{"formula": "NbV2Al", "sg": "#123", "xc": "ML-DFT (r2SCAN)", "energy of formation [eV per atom]": -0.22}
{"formula": "WO(P2O7)", "sg": "C2/m", "case": "Sb on W's site", "xc": "ML-r2SCAN+rVV10 with HSE06 band edges", "remark": "further charges may be stable", "transition level above valence band (0/-1) [eV]": 2.03}